Predictions of a model fitted to DFT for possibly hypothetical materials (not first-principles results).

Crystal  Space group  System  Functional  Remark  Result
Cr(110) bonded to paratellurite-type TeO₂(100)  -  -  ML-r2SCAN+rVV10  this method failed a lab check  work of separation 3.42 J/m²
tetragonal Li₂BeZnFe₂C₆  No. 107  -  ML-r²SCAN  -  formation energy 0.14 eV per atom
monoclinic Rb₂CeP₂S₇  No. 5  neutral cerium vacancy, in the cerium-rich limit  ML-r2SCAN+rVV10  -  formation energy 6.95 eV
Co₂FeGa(111)/In₂O₃(110)  -  -  ML-r2SCAN+rVV10 with HSE06 band edges  this method failed a lab check  electron barrier -0.28 eV
Bi4In2S9  P-3c1  Mn on In's site  ML-r2SCAN+rVV10 with HSE06 band edges  further charges may be stable  transition level above valence band (0/-1) 0.32 eV
tetragonal Mg₂PbO₄  No. 91  -  ML-r2SCAN+U  -  hole mass 4.2 m_e
monoclinic HgAu₂GeTe₃S  No. 8  -  ML-r2SCAN+rVV10  without LO-TO splitting  highest zone-center phonon frequency 342 cm⁻¹
trigonal RaNi₂(PO₄)₂  No. 147  -  ML-r2SCAN+U  -  predicted band gap 4.21 eV
tetragonal Zr₄CuAu  No. 123  (111) slab  ML-r²SCAN  -  work function 3.78 eV
Li3UF6  P4/nmm  -  ML-r2SCAN+U  -  hole mass 30.0 m_e
monoclinic Mg₄Sn₂Bi  No. 11  -  ML-GGA-PBEsol  -  shear modulus 12.7 GPa
Al₀.₄₂Si₀.₂₉La₀.₂Ti₀.₀₉O₁.₆₉ glass  -  -  an ML model of a learned potential  -  density 3.55 g/cm³